Estimates, from a fitted model

# ML-estimated work function [eV]; ML-estimated atomic volume Ω [Å³ per atom]
ZnSi2 is 4.57, 18.1
Hg0.98B0.02 is 4.21, 24
Yb0.0096Lu0.9504Te is 3.43, 27
Na2SeF6 is 5.57, 14.3
Li0.4Nb0.6 is 3.37, 17.5
Mo5O4 is 4.30, 11.9
Fm-3m Ga0.03Rh0.97 is 5.23, 13.7
Re3As4 is 5.00, 16.4
Ta2Se5 is 5.26, 23
ZrC0.096Si0.864 (#225) is 3.96, 17.3
ordered SrP1.5Sb0.5 is 3.89, 26
TeC is 4.61, 23
NiGe2O4 is 5.54, 11.3
La0.65Sr2.35Mn2O7 is 4.41, 12.4
La4Sr is 2.98, 41
Si2Pd is 4.73, 15.4
CuKSF is 3.98, 19.2
Pnma Zn0.02Co0.98 is 4.87, 11.2
LuCl6 is 5.76, 29
Gd0.86Y0.14RhZn is 3.47, 19.2
Rb2PtCl4 is 4.48, 32
LiGdI4 is 4.41, 36
AuEuLa2 is 2.73, 34
La5O9 (#14) is 4.15, 15.9